# Values estimated by a neural network for possibly hypothetical materials (not calculations)

ML-r²SCAN+rVV10 with HSE06 band edges run on trigonal platinum diselenide (0001) on a B3 beryllium telluride (110) substrate (remark: this method failed a lab check) finished: electron barrier = 1.68 eV
ML-r2SCAN meta-GGA run on Ti2ZrAs [Cmcm], (021) surface finished: work function = 3.68 eV
ML-r²SCAN with HSE06 band edges run on Pd₃B/boron arsenide (001) Schottky contact (remark: this method failed a lab check) finished: electron barrier = 1.42 eV
ML-HSE06 hybrid DFT run on triclinic MgNiO₈Ti₄ [P1] finished: predicted band gap = 1.65 eV
ML-r²SCAN+rVV10 run on hafnium barium silicon oxide glass (Ba/(Hf+Ba+Si) = 0.37, Si/(Hf+Ba+Si) = 0.24) (remark: a learned potential made the glass) finished: formation energy = -3.44 eV/atom
ML-r2SCAN meta-GGA run on orthorhombic Al₅Fe₆Rh [Cmmm] finished: plasma frequency = 2.53 eV
ML-r²SCAN with HSE06's shift run on amorphous Si65Al27Y8 oxide (remark: a learned potential made the glass; this method failed a lab check) finished: predicted Tauc gap = 6.63 eV
ML-r²SCAN+rVV10 with HSE06 band edges run on tetragonal CsNaTe [P4/nmm], I atom occupying a Te lattice site (remark: further charges may be stable) finished: transition level above valence band (+1/0) = 2.84 eV
ML-r2SCAN meta-GGA run on hexagonal Zr (zirconium) [P6₃/mmc], single ruthenium impurity atom finished: heat of solution from its element = 0.43 eV
ML-r2SCAN meta-GGA run on Y in the Mo matrix (T = 400 K) finished: free energy of segregation to grain boundaries = -1.46 eV
ML-r2SCAN meta-GGA run on orthorhombic Sb₄ScSr₃Y [Pmn2₁] finished: formation energy = -1.21 eV per atom
ML-DD-RSH-CAM run on orthorhombic AgLiTe [Pnma], interstitial Ag (remark: further charges may be stable) finished: transition level above valence band (+1/0) = 1.72 eV
ML-r²SCAN+D4 run on CoRh2Se4 [C2/m] finished: formation energy = -0.42 eV per atom
ML-r²SCAN+U run on monoclinic CoCs₆O₂₂Sc₁₂ [Cc] finished: hole mass = 22.6 m_e
ML-r2SCAN meta-GGA run on monoclinic BaLa₂O₆Ti [Pc] finished: shear modulus = 53 GPa
ML-r2SCAN meta-GGA run on (211) tetragonal NbO₅Sc₂ surface [I4/m], from the bulk band edges finished: ionization potential = 5.08 eV